ML estimates for materials that may not exist (not calculations):

At the ML-PBEsol+U level, Al4SiO8 (space group P-6c2) shows a static k value of 7.7.

At the ML-r²SCAN and HSE06 level, Zn31SnO16Se16 (space group C2) shows a static k value of 12.3.

According to ML-r²SCAN and r²SCAN+rVV10, MgHgSn2P4 (space group Cmc21) has a static k value of 14.0.

According to ML-r²SCAN+U and HSE06, Fr4NpF10 (space group I4/m) has a static k value of 7.6.

At the ML-r²SCANh level, Rh2Ge3S3 (space group R-3) shows a static k value of 17.4.

According to ML-r²SCAN, K2Nb3F9 (space group C2/m) has a static k value of 6.00.

According to ML-r²SCAN, ScAl2CON (space group Fmm2) has a static k value of 17.2.

According to ML-r²SCAN, ordered ZnTe0.5Se0.5 (space group P2/c) has a static k value of 10.5.

According to ML-r²SCAN and HSE06, BaCrWO6 (space group C2) has a static k value of 19.3.

According to ML-r²SCAN and r²SCAN+rVV10, Cs2PdSb2 (space group Cmcm) has a static k value of 12.1.

At the ML-r²SCAN and r²SCAN+rVV10 level, Zn2HgTe3 (space group Cc) shows a static k value of 13.3.

At the ML-r²SCAN, with HSE06's ε∞ level, Rb2Ti4Cu3O11 (space group P-1) shows a static k value of 21.9.

At the ML-r²SCAN and HSE06 level, Cs2NaAu3F12 (space group R-3) shows a static k value of 4.72.

According to ML-r²SCAN and r²SCAN+rVV10, Y2BeBi2Te4Se3 (space group C2) has a static k value of 29.6.

According to ML-r²SCAN+D4, ThO2(SO3) (space group P21/m) has a static k value of 10.0.

At the ML-r²SCAN+rVV10 level, InCr5S8 (space group C2/m) shows a static k value of 20.8.

At the ML-r²SCAN level, La6O8Se (space group R-3) shows a static k value of 20.7.

According to ML-r²SCAN, Li16O7 (space group Fm-3m) has a static k value of 9.3.

According to ML-r²SCANh, Ca6FeCrN6 (space group P-6) has a static k value of 14.5.

At the ML-r²SCAN+rVV10 level, CdLa3AsSe4 (space group R3m) shows a static k value of 17.7.

At the ML-r²SCAN level, CaZnAlSbO6 (space group P42/n) shows a static k value of 13.9.

At the ML-r²SCAN level, PbSi4Te4Se (space group R3m) shows a static k value of 121.

According to ML-r²SCANh, orthorhombic BiNbO4 has a static k value of 46.0.

At the ML-r²SCAN level, Cs2PtF6 (space group P321) shows a static k value of 5.20.